Estimates, from a fitted model

Columns: ML-estimated thermal conductivity κ [W/(m K)]; ML-estimated shear modulus [GPa]
Ga2CoS4 | 4.8 24.4
SeZn3O6 (Pnma) | 2.8 34.2
SmSb12Mo4 | 2.7 53
GdCuSeO | 2.0 37.6
K₃TaSe₄ | 0.9 6.9
CrSnTe₃ | 1.2 16.6
Cd₂Ge | 12 25.9
NiBr | 11 13.5